Machine-learning estimates, not calculations

| Compound | Symmetry | Case | Functional | Result |
|---|---|---|---|---|
| monoclinic HfO2 | P21/c | Nb on Hf's site next to interstitial Co | surrogate HSE06 | defect-pair binding energy for Nb_Hf(-1) + Co_i(-1) + e⁻ → Nb_Hf–Co_i(-3) 0.26 eV |
| 4H-SiC | - | -2 state of Hf on C moving with a neighbouring V_C | ML-r2SCAN | hopping barrier for long-range diffusion 4.39 eV |